Surrogate-model predictions

* GaP(110) (F-43m) grown on K2SiF6(111) (Fm-3m): ML-predicted r2SCAN+rVV10 work of separation 0.19 J m-2
* RuB2(001) (Pmmn) grown on SiS2(010) (Ibam): ML-predicted r2SCAN+rVV10 (remark: this method failed a lab check: work of separation) work of separation 0.95 J m-2